At the ML-r2SCAN and r2SCAN+rVV10 level, Ca3TeS2 (Cc) shows an electronic contribution to the dielectric constant of 3.87. According to ML-r²SCAN, PbHfO4 (Cmmm) has an ε_elec from r2SCAN of 5.09. At the ML-r²SCAN level, Mg3SnO5 (C2/m) shows an electronic contribution to the dielectric constant of 3.22. At the ML-HSE06 level, Ca7MgCd2O10 (Cm) shows an electronic contribution to the dielectric constant of 3.63. According to ML-r²SCAN, Ga3SbSe6 (C2/m) has an ε_elec from r2SCAN of 7.60. According to ML-r²SCAN, K2La2Nb2O9 (Amm2) has an electronic contribution to the dielectric constant of 4.06. According to ML-HSE06, Li2MgSiO4 (Pmn21) has an electronic contribution to the dielectric constant of 2.54. At the ML-r2SCAN+U and HSE06 level, K2LaCeO4 (P2/m) shows an electronic contribution to the dielectric constant of 3.33.